These calculated values have been blurred a little, so none is exact

| crystal | space group | case | theory | remark | result |
|---|---|---|---|---|---|
| elemental silicon-I | - | silicon–phosphorus defect pair (Si_i–P_Si) | approximate HSE06 | P_Si–Si_i(0) has rearranged away from the named sites | complex binding energy (P_Si^+ + Si_i^- → (P_Si–Si_i)^0, positive = bound) 1.38 eV |
| wurtzite GaN | P63mc | As on N's site next to C on N's site | approximate HSE06 | the host may rearrange around C_N(+3) | complex binding energy (EF at the VBM, positive = bound) 1.1 eV |
| MgO | Fm-3m | In migration by the interstitial mechanism, rock-salt, charge +3 | approximate HSE06 | In r2SCAN a form with the displaced host atom further from the guest, or the host further rearranged, lies up to 0.9 eV below the lowest compact form | migration barrier in all three dimensions 1.41 eV |
| beta-trisilicon tetranitride | - | silicon monovacancy (VSi) | approximate HSE06 | v_Si can rearrange into a lower defect | E(3-/2-) - E_VBM 3.13 eV |
| monoclinic hafnium dioxide | - | titanium–aluminum defect pair (TiHf–AlHf) | approximate HSE06 | the host may rearrange around Al_Hf–Ti_Hf(+1); the host may rearrange around Al_Hf(+1) | complex binding energy (Al_Hf^+ + Ti_Hf^0 → (Al_Hf–Ti_Hf)^+, positive = bound) 0.64 eV |
| beta-Ga2O3 | C2/m | Hf on Ga's site next to N on O's site | approximate HSE06 | - | complex binding energy (neutral pair from neutral constituents, positive = bound) 2.31 eV |
| ordered Hf0.5Zr0.5O2 | Pc | nitrogen–lanthanum defect pair (NO–LaZr), compositionally ordered alloy | approximate HSE06 | - | E(+/2+) - E_VBM 1.21 eV |
| 4H-SiC | P63mc | Ga on Si's site next to Ge on Si's site | approximate HSE06 | - | complex binding energy (neutral pair from neutral constituents, positive = bound) -0.01 eV |
| alpha-aluminium oxide | - | vacancy–nitrogen defect pair (VAl–NO) | approximate HSE06 | N_O–v_Al can rearrange into a lower defect; the host may rearrange around v_Al(+1); v_Al can rearrange into a lower defect | complex binding energy (N_O^3+ + V_Al^+ → (N_O–V_Al)^4+, positive = bound) 5.63 eV |